Ba2TiS4 (P21/m), substitutional chlorine impurity at the sulfur site (Cl_S)
functional: ML-DD-RSH-CAM
remark: further charges may be stable
donor ionization energy (0/+): 1.11 eV

Na2PtSe2 (Cmc21), substitutional tungsten impurity at the platinum site (W_Pt)
functional: ML-r²SCAN with HSE06 band edges
remark: further charges may be stable
donor ionization energy (0/+): 0.87 eV

Al4AsP3 (P-43m), O on P's site
functional: ML-r²SCAN+rVV10 with HSE06 band edges
remark: further charges may be stable
donor ionization energy (0/+): 0.45 eV

BaZn2(AsO4)2 (P21/c), substitutional nitrogen impurity at the oxygen site (N_O)
functional: ML-HSE06
remark: further charges may be stable
donor ionization energy (0/+): 4.07 eV

Na2AuSb (Cmcm), Y on Na's site
functional: ML-r²SCAN+rVV10 with HSE06 band edges
remark: further charges may be stable
donor ionization energy (0/+): 0.02 eV

magnesium fluoride (MgF2) (P42/mnm), fluorine interstitial (F_i)
functional: ML-r²SCAN with HSE06 band edges
remark: further charges may be stable
donor ionization energy (0/+): 8.54 eV

C13H12N2O4 (P21), substitutional indium impurity at the carbon site (In_C)
functional: ML-DD-RSH-CAM
remark: further charges may be stable
donor ionization energy (0/+): 2.67 eV

bismuth telluride (Bi2Te3) (C2/m), substitutional carbon impurity at the bismuth site (C_Bi)
functional: ML-HSE06
remark: further charges may be stable
donor ionization energy (0/+): 0.27 eV